Estimates, from a fitted model

Columns: ML-estimated Debye temperature Θ_D [K]; ML-estimated thermal conductivity [W/(m K)]; ML-estimated Young's modulus [GPa]
Ba4Pr2Sb3AsO9: 268, 1.2, 78
Dy-Re compound Dy3Re7: 230, 11, 162
Nb-Pt-Pd compound NbPt2.4Pd0.6: 307, 31, 288
Ba3NiBO6: 299, 1.5, 91
Zr2As0.48Sb0.52C: 432, 16, 224
CeSiAu: 250, 2.7, 117
MgScAs2Pd2: 257, 3.2, 110
Ba0.9Eu0.1Ag2P4: 227, 1.0, 53
strontium iridium sulfide (Sr2Ir2S7): 256, 2.7, 80
Ta-Au compound TaAu2: 240, 28, 188
Pb0.3Sn0.4Se0.6Te0.7: 152, 0.61, 34.6
Ta6Cu3Ag3PO22: 362, 1.7, 159
SmSb12Ru4: 262, 2.3, 132
manganese rhodium silicide (MnRhSi): 402, 10, 189
titanium palladium germanide (TiPd2Ge) (Fm-3m, no. 225): 229, 7.4, 94
Al-Gd-Ti compound Al3Gd0.8Ti0.2: 397, 15, 135